Predictions of a model fitted to DFT for real and hypothetical materials (not calculations).

| crystal | space group | system | theory | remark | result |
|---|---|---|---|---|---|
| Ti2Co3Sn(10-10) surface | P-6m2 | - | ML-RPBE | - | RPBE-calculated carbon adsorption energy ΔE_C* 1.2 eV |
| amorphous indium-silicon-arsenic (23 at.% In, 30 at.% Si and 47 at.% As) | - | - | ML-r²SCAN with HSE06's shift | a learned potential made the glass; this method failed a lab check | predicted optical band gap (Tauc) 1.0 eV |
| Ir6Sn5Bi | P-6 | - | ML-r2SCAN | - | predicted bandgap energy 0.0 eV |
| Sr3IrC4 | C2/m | - | ML-r2SCAN | - | ρ(300 K) 55 μΩ cm |
| Pt2TiO6 | Pnnm | - | ML-HSE06 | - | electronic contribution to the dielectric constant 7.6 |
| Hf3C2Te | P63/mmc | - | ML-r²SCAN, quasi-harmonic to first order | - | direction-averaged linear expansion coefficient αL(300 K) computed with the r2SCAN functional 7 10⁻⁶/K |
| ZrIBr | R3m | - | ML-r²SCAN+D4 | - | incompressibility 27 GPa |
| amorphous Ti24.3In7.4Al3.5O64.9 | - | - | ML-r²SCAN+rVV10 | a learned potential made the glass | mass per unit volume 4.5 g cm⁻³ |
| Tl2MoSe4 | P31m | - | ML-HSE06 | - | predicted bandgap energy 1.2 eV |
| Zr2TaC2 | R-3m | - | ML-r2SCAN | - | ρ(300 K) 24 μΩ cm |
| monolayer MoSSe (Se side down) on a titanium nitride (100) electrode | - | - | ML-r²SCAN+rVV10 with HSE06 band edges | this method failed a lab check | n-type SBH 0.3 eV |
| In0.125Al0.125Ga0.75Sb/Al0.6875Ga0.3125As0.4375Sb0.5625 heterojunction on a (110) GaSb substrate | - | - | ML-HSE06 + SOC | this method failed a lab check | ΔEc (Al0.6875Ga0.3125As0.4375Sb0.5625 relative to In0.125Al0.125Ga0.75Sb) 0.0 eV |
| NaAgZnCl4 | Imma | (010) surface | ML-r2SCAN | - | γ_surf 0.2 J m⁻² |
| NpPuO6Br2 | C2/m | - | ML-PBEsol+U | without LO-TO splitting | highest phonon wavenumber at q = 0 (without LO–TO splitting) 854 cm⁻¹ |
| GaAs1−xPx (x = 0.6875)/Al0.5Ga0.5As0.75Sb0.25 heterojunction on a (001) Al0.6875Ga0.3125P substrate | - | - | ML-HSE06 + SOC | this method failed a lab check | ΔEv (GaAs0.3125P0.6875 relative to Al0.5Ga0.5As0.75Sb0.25) -0.6 eV |
| Mn3C6N8S3 | P-6 | - | ML-r²SCAN+rVV10 | - | formation energy per atom -0.1 eV/atom |
| InxGa1−xAs (x = 0.4375)/In0.3125Al0.6875As0.1875P0.8125 heterojunction on a (001) GaAs substrate | - | - | ML-HSE06 + SOC | this method failed a lab check | ΔEv (In0.4375Ga0.5625As relative to In0.3125Al0.6875As0.1875P0.8125) 0.9 eV |
| Lu4O2NH5 | P1 | - | ML-HSE06 | - | predicted bandgap energy 3.4 eV |
| LaNi2Ga3 | P-62m | - | ML-r2SCAN | - | formation energy per atom -0.6 eV/atom |
| Sc4MgRh3S12 | P-1 | S vacancy (v(S)) diffusion, path: the easiest | ML-r²SCAN on a learned potential's paths | - | migration barrier Em 1.1 eV |
| gallium antimonide/gallium arsenide heterojunction on a (001) InAs substrate | - | - | ML-HSE06 + SOC | this method failed a lab check | ΔEc (GaAs relative to GaSb) -0.7 eV |
| Rb3ScBr6 | C2/m | - | ML-HSE06 | - | formation energy per atom -1.9 eV/atom |
| SrHfSnS5 | P212121 | (011) surface, from the bulk band edges | ML-r2SCAN | - | VBM depth below vacuum 6.1 eV |
| FrH2Cl3(0 1 0) surface | C2/c | - | ML-r2SCAN | - | VBM depth below vacuum 7.2 eV |